Estimated by a model fitted to DFT

Within ML-predicted HSE06, a defect pair of Ba incorporated on the Hf sublattice and Y incorporated on the Zr sublattice in monoclinic ordered Hf₀.₅Zr₀.₅O₂ in #7 (an ordered alloy) (remark: shallow levels aren't counted) is found to have a transition level below conduction band (+1/0) of 4.94 eV.

A defect pair of Be incorporated on the Ti sublattice and Fe incorporated on the Ti sublattice in tetragonal strontium titanium trioxide was studied in ML-estimated HSE06 (remark: shallow levels aren't counted), where its transition level below conduction band (-2/-3) equals 2.37 eV.

Sn on Hf's site next to Te on O's site in monoclinic HfO2 in P21/c was studied in surrogate HSE06 (remark: shallow levels aren't counted), where its transition level below conduction band (0/-2) equals 1.16 eV.

A defect pair of Br incorporated on the Se sublattice and Ca incorporated on the W sublattice in 2H-tungsten(IV) selenide in #194 was studied in ML-predicted HSE06 (remark: shallow levels aren't counted), where its transition level below conduction band (-1/-2) equals 0.66 eV.

Within ML-estimated HSE06, Si on Zr's site next to interstitial vanadium (V, which isn't a vacancy) in monoclinic ZrO2 in P21/c (remark: shallow levels aren't counted) is found to have a transition level below conduction band (0/-1) of 0.77 eV.

Within ML-predicted HSE06, In on Ga's site next to a vacancy of N in wurtzite GaN in P63mc (remark: shallow levels aren't counted) is found to have a transition level below conduction band (+1/0) of 0.3 eV.

Within ML-predicted HSE06, a defect pair of Sr incorporated on the Ga sublattice and an interstitial Cr atom in zinc-blende gallium(III) antimonide (remark: shallow levels aren't counted) is found to have a transition level below conduction band (+1/0) of 0.47 eV.

Ti on Ga's site next to interstitial Li in zinc-blende GaAs in F-43m was studied in surrogate HSE06 (remark: shallow levels aren't counted), where its transition level below conduction band (+2/+1) equals 1.01 eV.